Estimated by a model fitted to DFT

a film of hafnium(0001) on Sr-terminated strontium zirconate (010) was studied in estimated r2SCAN+rVV10 (remark: this method failed a lab check: a work of adhesion's change between two substrates), where its ideal work of separation (W_sep) equals 1.33 J m-2.